# Output of a DFT surrogate for known or invented materials

ML-r²SCAN+rVV10 gives a polar orthorhombic zirconia(100)/rutile-type ruthenium dioxide (100) stack (remark: this method failed a lab check) a work of separation W_sep of 2.5 J/m^2.

ML-r²SCAN predicts that CaLaIn (I4/mmm) has a predicted band gap of 0.0 eV.

ML-r²SCAN with HSE06 band edges predicts that Mg at the Os position in Os2RbK4FrO8 (I-4m2) (remark: further charges may be stable) has a transition level ε(0/-) measured from the VBM of 1.4 eV.

ML-G0W0 with spin-orbit coupling gives In2NbSc3Gd3O14 (P-1) a predicted band gap of 2.3 eV.

ML-r²SCAN+rVV10 with HSE06 band edges predicts that Si at the N position in C8H8Cu2N8 (P2_1/c) (remark: further charges may be stable) has a transition level ε(0/-) measured from the VBM of 2.0 eV.

ML-r²SCAN+rVV10 predicts that P63/mmc Hf(10-11) on P4/mmm MnPt(110) (remark: this method failed a lab check) has a work of separation W_sep of 4.4 J/m^2.

ML-r²SCAN+U gives W2InCr2O8 (P-3) an average linear thermal expansivity at T = 300 K of 6 ×10⁻⁶ K⁻¹.

ML-r²SCAN+rVV10 gives non-crystalline Ag18Se82 (remark: a learned potential made the glass) a ΔE_f of 0.1 eV per atom.

ML-r²SCAN predicts that AlZn2CuCaHf (Cm) has a bulk modulus B_0 of 82 GPa.

ML-r²SCAN predicts that crystalline NbTaC2 on amorphous Al2O3 with 4.5 O/nm² between them (remark: a learned potential made the glass; this method failed a lab check) has an effective work function of the metal on the dielectric of 4.1 eV.

an ML model of a dielectric-dependent hybrid with spin–orbit coupling predicts that the barium germanate–LaGa0.5Sc0.5O3 heterointerface (substrate: BiScO3(001)) (remark: this method failed a lab check) has a valence band offset E_v(BaGeO3) − E_v(LaGa0.5Sc0.5O3) of 0.1 eV.

ML-PBE0 predicts that Na2MgZrP2O12S (Cc) (remark: without LO-TO splitting) has a highest phonon wavenumber at q = 0 (without LO–TO splitting) of 1294 cm-1.

ML-HSE gives GaAgCs2Cl6 (Fm-3m) a predicted band gap of 2.2 eV.

ML-r²SCAN predicts that the Mo host with Mg solute at T = 550 K has a free energy change per solute atom on segregation from the bulk to grain boundaries of -0.5 eV.

ML-r²SCAN+rVV10 with HSE06 band edges predicts that Cu3Au(111) deposited on ceria(111) (fluorite structure) has a φ_Bn of 0.8 eV.

ML-r²SCAN gives Sr6Ag6Bi7 (P-1) a predicted band gap of 0.0 eV.